Estimates for ideal, clean interfaces

{"compound": "ScPO4 (110) (I4_1/amd) grown on RuGa2 (010) (Fddd)", "method": "ML-estimated r²SCAN+rVV10", "W_sep [J/m²]": 0.48}
{"compound": "Pbcn Rh2O3(001) on I-42d CaGeN2(001)", "method": "ML-estimated r²SCAN+rVV10", "W_sep [J/m²]": 2.66}
{"compound": "Ce (001) on top of Y2SiO5 (001)", "method": "ML-estimated r²SCAN+rVV10", "remark": "this method failed a lab check: a work of adhesion's change between two substrates", "W_sep [J/m²]": 1.47}
{"compound": "TbMg (110) (Pm-3m) grown on Hf3Te2 (001) (I4/mmm)", "method": "ML-estimated r²SCAN+rVV10", "W_sep [J/m²]": 1.15}
{"compound": "Be (0001) on top of TeO2 (101)", "method": "ML-estimated r²SCAN+rVV10", "remark": "this method failed a lab check: a work of adhesion's change between two substrates", "W_sep [J/m²]": 0.96}
{"compound": "TiTc (111) (Pm-3m) grown on Ag3PS4 (010) (Pmn2_1)", "method": "ML-estimated r²SCAN+rVV10", "remark": "this method failed a lab check: work of separation", "W_sep [J/m²]": 3.15}
{"compound": "I41/amd Sn(101) on I4/mmm In(001)", "method": "ML-estimated r²SCAN+rVV10", "W_sep [J/m²]": 0.97}
{"compound": "Ta (110) on top of Y2SiO5 (−111)", "method": "ML-estimated r²SCAN+rVV10", "remark": "this method failed a lab check: a work of adhesion's change between two substrates", "W_sep [J/m²]": 1.58}
{"compound": "PdSb2 (100) (Pa-3) grown on BaSnO3 (100) (Pm-3m)", "method": "ML-estimated r²SCAN+rVV10", "remark": "this method failed a lab check: work of separation", "W_sep [J/m²]": 0.9}
{"compound": "BaTiO3 (110) (P4mm) grown on RuSi (110) (P2_13)", "method": "ML-estimated r²SCAN+rVV10", "W_sep [J/m²]": 1.37}
{"compound": "FePt (100) (P4/mmm) grown on Ca3GeO (121) (Imma)", "method": "ML-estimated r²SCAN+rVV10", "remark": "this method failed a lab check: work of separation", "W_sep [J/m²]": 1.95}
{"compound": "Pm-3m BaNbO3(100) on P63/mmc CuAlO2(10-10)", "method": "ML-estimated r²SCAN+rVV10", "remark": "this method failed a lab check: work of separation", "W_sep [J/m²]": 1.04}
{"compound": "LaZn5 (10-10) (P6/mmm) grown on Re (10-10) (P6_3/mmc)", "method": "ML-estimated r²SCAN+rVV10", "W_sep [J/m²]": 3.35}
{"compound": "Sb (01-15) (R-3m) grown on GaS (0001) (P6_3/mmc)", "method": "ML-estimated r²SCAN+rVV10", "remark": "this method failed a lab check: work of separation", "W_sep [J/m²]": 0.18}
{"compound": "WP2 (010) (Cmc2_1) grown on Zr5Te4 (110) (I4/m)", "method": "ML-estimated r²SCAN+rVV10", "W_sep [J/m²]": 1.18}
{"compound": "Y (0001) on top of TiAl-ended Ti3AlC (111)", "method": "ML-estimated r²SCAN+rVV10", "remark": "this method has passed no lab check, and failed one on pairs that react", "W_sep [J/m²]": 2.82}
{"compound": "InTe (111) (Fm-3m) grown on NbN (100) (Fm-3m)", "method": "ML-estimated r²SCAN+rVV10", "W_sep [J/m²]": 1.03}
{"compound": "Co2FeAl (111) (Fm-3m) grown on Sr2ZnN2 (110) (I4/mmm)", "method": "ML-estimated r²SCAN+rVV10", "remark": "this method failed a lab check: work of separation", "W_sep [J/m²]": 2.34}
{"compound": "Nb3Ge (110) (Pm-3n) grown on NiSi2 (110) (Fm-3m)", "method": "ML-estimated r²SCAN+rVV10", "W_sep [J/m²]": 4.01}
{"compound": "Er (10-10) (P6_3/mmc) grown on GdSb (100) (Fm-3m)", "method": "ML-estimated r²SCAN+rVV10", "W_sep [J/m²]": 1.97}
{"compound": "CrO2 (110) (P4_2/mnm) grown on RbSmS2 (10-14) (R-3m)", "method": "ML-estimated r²SCAN+rVV10", "remark": "this method failed a lab check: work of separation", "W_sep [J/m²]": 0.97}
{"compound": "TaS2 (0001) (P6_3/mmc) grown on CuBS2 (110) (I-42d)", "method": "ML-estimated r²SCAN+rVV10", "remark": "this method failed a lab check: work of separation", "W_sep [J/m²]": 0.31}
{"compound": "NiTe2 (0001) (P-3m1) grown on LiF (100) (Fm-3m)", "method": "ML-estimated r²SCAN+rVV10", "remark": "this method failed a lab check: work of separation", "W_sep [J/m²]": 0.24}
{"compound": "Ge (100) (Fd-3m) grown on ZnSnP2 (100) (I-42d)", "method": "ML-estimated r²SCAN+rVV10", "W_sep [J/m²]": 1.4}